Surrogate-model predictions

Compound	Method	Work of separation [J m⁻²]
ZrNi3(10-10) on a Cu(111) substrate	ML-predicted r²SCAN+rVV10	4
RuGa2(001) on a SrCaGe(001) substrate	ML-predicted r²SCAN+rVV10	1.83